Predictions of a model fitted to DFT for materials that may not exist:

Q: What does ML-r2SCAN+D4 give for hexagonal TbZr2 intermetallic (P6/mmm, #191)?
A: The G-modulus is 42 GPa.